Estimates for ideal, clean interfaces

formula	method	remark	W_sep [J m-2]
V5Si3(100) (I4/mcm) on a Na2HgO2(001) (I4/mmm) substrate	ML-estimated r2SCAN+rVV10	this method failed a lab check: work of separation	3.7
I4/mcm Ta2Ni(211) on Fd-3m Si(111)	ML-estimated r2SCAN+rVV10	this method failed a lab check: work of separation	4.4
YRh2(100) (Fd-3m) on a WSi2(110) (I4/mmm) substrate	ML-estimated r2SCAN+rVV10	-	3.7
Ni5Ge3(100) (C2) on a SrTl(110) (Pm-3m) substrate	ML-estimated r2SCAN+rVV10	-	2.2
I41/amd Sn(100) on Pm-3m YPd3(111)	ML-estimated r2SCAN+rVV10	-	2.3
P(010) (Cmce) on a BN(0001) (P63/mmc) substrate	ML-estimated r2SCAN+rVV10	-	0.3
PtCoO2(01-12) (R-3m) on a Cu3Ge(100) (Pmmn) substrate	ML-estimated r2SCAN+rVV10	-	2
CuAlSe2(101) (I-42d) on a Bi2O2Se(101) (I4/mmm) substrate	ML-estimated r2SCAN+rVV10	-	0.6
P-3m1 Ac2O3(0001) on Fm-3m RbBr(100)	ML-estimated r2SCAN+rVV10	-	0.4
Ru2B3(10-10) (P63/mmc) on a LaGa2(10-11) (P6/mmm) substrate	ML-estimated r2SCAN+rVV10	-	3
Pm-3m TlCl(110) on Fddd Sc2S3(001)	ML-estimated r2SCAN+rVV10	-	0.9
Nb5Ge3(110) (I4/mcm) on a RuAl(110) (Pm-3m) substrate	ML-estimated r2SCAN+rVV10	-	4.2